compound; space group; method; remark; result
MgHfRhIr(311) surface; F4̄3m; ML-r²SCAN; -; γ_surf 2.35 J m-2
Ga₀.₉₃₇₅Al₀.₀₆₂₅Sb/In₀.₁₂₅Al₀.₆₂₅Ga₀.₂₅Sb heterostructure, (001) orientation, at the in-plane lattice constant of InP; -; ML-HSE06 + spin-orbit coupling; this method failed a lab check; valence band offset E_v(first layer) − E_v(second layer) 0.21 eV
ScCu2; Imma; ML-MS2; -; K_0 114 GPa
melt-quenched amorphous Sb₃₈Se₁₀Te₅₂; -; ML-r²SCAN; a learned potential made the glass; zero-frequency dielectric constant 41.8